Surrogate-model predictions

Within ML-predicted HSE06 hybrid DFT, a scandium–fluorine defect pair (Sc_W–Fᵢ) in 2H-WS₂ (space group P6₃/mmc) is found to have a binding energy (positive if they attract) (between neutral defects) of 0 eV.

Within ML-predicted HSE06 hybrid DFT, Cu on Hf's site next to Nb on Hf's site in monoclinic HfO2 (space group P21/c) is found to have a binding energy (positive if they attract) (Cu_Hf(-2) + Nb_Hf(+1) → Cu_Hf–Nb_Hf(-1)) of 0.77 eV.

A chlorine–scandium defect pair (Cl_O–Sc_Mg) in rock-salt MgO was studied in ML-predicted HSE06 hybrid DFT, where its binding energy (positive if they attract) (Fermi level at mid-gap) equals -0.59 eV.

Within estimated HSE06 hybrid DFT, a platinum–sodium defect pair (Pt_Si–Naᵢ) in 3C-SiC is found to have a binding energy (positive if they attract) (Fermi level at the conduction band's bottom) of 1.39 eV.

A beryllium–oxygen defect pair (Be_Hf–Oᵢ) in ordered Hf₀.₅Zr₀.₅O₂ (space group Pc) (modeled as an ordered alloy) was studied in ML-estimated HSE06 hybrid DFT (remark: shallow levels aren't counted), where its transition level above valence band (+1/0) equals 0.93 eV.

Molybdenum diffusing interstitially in ZnO (space group P6₃mc) (wurtzite, 1+ charge state) was studied in surrogate r2SCAN meta-GGA, where its migration barrier equals 0.92 eV.

Within ML-HSE06 hybrid DFT, germanium diffusing interstitially in ZnSe (space group F4̄3m) (zinc-blende, 2+ charge state) is found to have a migration barrier of 0.93 eV.

Within ML-HSE06 hybrid DFT, a calcium–chlorine defect pair (Ca_Ga–Clᵢ) in beta-Ga₂O₃ is found to have a binding energy (positive if they attract) (between neutral defects) of 2.86 eV.

Within estimated HSE06 hybrid DFT, a chlorine–tungsten defect pair (Cl_O–W_Al) in sapphire (Al₂O₃) is found to have a binding energy (positive if they attract) (Cl_O(+1) + W_Al(0) → Cl_O–W_Al(+1)) of 0.45 eV.

Within surrogate HSE06 hybrid DFT, a germanium–tin defect pair (Ge_Al–Sn_Al) in wurtzite AlN (remark: shallow levels aren't counted) is found to have a transition level above valence band (0/-2) of 4.92 eV.

Copper diffusing interstitially in TiO₂ (space group I4₁/amd) (anatase, 3+ charge state) was studied in surrogate r2SCAN meta-GGA, where its migration barrier equals 1.1 eV.

Within ML-predicted HSE06 hybrid DFT, an indium–cobalt defect pair (In_Ga–Coᵢ) in wurtzite GaN (space group P6₃mc) (remark: shallow levels aren't counted) is found to have a transition level above valence band (+3/+2) of 0.09 eV.